Predictions of a model fitted to DFT for materials that may not exist

crystal; space group; theory; interband ε2 (3 eV)
La₁₁Hf₂Rh₃Au₄; #160; ML-r2SCAN; 9.7
SrPdPtP; #44; ML-r2SCAN; 10.3
Y₄SbPS₂; #10; ML-r2SCAN; 7.26
Hf₃Ti₈Ga₄Ge₃W; #115; ML-r2SCAN; 15.1
TbY₃Ga₂Si₂Ni₈; #119; ML-r2SCAN; 10.1
Gd₂PCu₂; #156; ML-r2SCAN; 10.5
MgAgPtAl₂; #107; ML-r2SCAN; 9.9
Li2Pt4GeAs3; P-4m2; ML-r2SCAN; 9.3